At the ML-r²SCAN level, amorphous Ge<sub>28</sub>Si<sub>43</sub>Te<sub>29</sub> (remark: a learned potential made the glass) shows a static dielectric constant ε<sub>0</sub> of 18.
At the ML-r²SCAN+rVV10 level, the Mg(0001)–ML BiOCl interface shows an energy per unit area to separate the interface into unrelaxed slabs of 0.3 J/m².
According to ML-r²SCAN, a (20-21) slab of Cu<sub>2</sub>Mg in P6/mmm, no. 191 has an electron work function of 4.0 eV.
According to ML-RPBE, the (001) surface of Yb21Gd14Pd25 in P2/m has a RPBE ΔE<sub>ads</sub>(*H) of -0.5 eV.
According to ML-r²SCAN, a-HfO<sub>2</sub> covered by crystalline Ti<sub>3</sub>ZrC<sub>4</sub> (remark: a learned potential made the glass) has a work per unit area to separate the interface without relaxation of 1.8 J/m².
At the ML-r²SCAN level, Ca<sub>8</sub>MgMn<sub>3</sub>Ge<sub>8</sub>O<sub>4</sub>S<sub>24</sub> in I-4, no. 82 shows a predicted band gap of 2.4 eV.
At the ML-r²SCAN+rVV10 with HSE06 band edges level, the TiC(100)–ML PtS<sub>2</sub> interface (remark: this method failed a lab check) shows a Schottky barrier to the conduction band of 0.7 eV.
According to ML-r²SCAN and r²SCAN+rVV10, Hg<sub>2</sub>Se in Cmcm, no. 63 has an optical permittivity ε<sub>opt</sub> of 12.
At the ML-HSE06 with spin–orbit coupling level, the junction between Hg<sub>x</sub>Zn<sub>1−x</sub>Te (x = 0.6875) and Cd<sub>0.3125</sub>Mg<sub>0.6875</sub>S<sub>0.1875</sub>Te<sub>0.8125</sub>, pseudomorphic on CdTe(001) (remark: this method failed a lab check) shows a ΔE<sub>v</sub> (Hg<sub>0.6875</sub>Zn<sub>0.3125</sub>Te relative to Cd<sub>0.3125</sub>Mg<sub>0.6875</sub>S<sub>0.1875</sub>Te<sub>0.8125</sub>) of 0.8 eV.
At the ML-HSE06 with spin–orbit coupling level, Si0.09375Ge0.90625/Si0.34375Ge0.5625Sn0.09375 on Ge(001) (remark: this method failed a lab check) shows a ΔE<sub>v</sub> (Si<sub>0.09375</sub>Ge<sub>0.90625</sub> relative to Si<sub>0.34375</sub>Ge<sub>0.5625</sub>Sn<sub>0.09375</sub>) of 0.1 eV.
According to ML-r²SCAN with hybrid band edges, amorphous B2Si2O7 on Ge7Sn (remark: a learned potential made the glass; this method failed a lab check) has a conduction band discontinuity (B<sub>2</sub>Si<sub>2</sub>O<sub>7</sub> relative to Ge<sub>7</sub>Sn) of 4.9 eV.
At the ML-r²SCAN level, Fe14CoIr in Cmmm shows a shear modulus of 80 GPa.
At the ML-r²SCAN level, a (20-1) slab of NaPbF<sub>3</sub> in C2/c, no. 15 shows a specific surface energy of 0.3 J/m².
According to ML-r²SCAN+rVV10, Ag<sub>3</sub>ZnI<sub>3</sub> in C2/m, no. 12 has a shear modulus of 6 GPa.
According to ML-HSE, RbTlUO<sub>4</sub> in I4mm, no. 107 has an optical permittivity ε<sub>opt</sub> of 3.9.
At the ML-r²SCAN level, Zr<sub>2</sub>FeNiN<sub>4</sub> in Pmn2<sub>1</sub>, no. 31 shows a ΔH<sub>f</sub> of -1.0 eV per atom.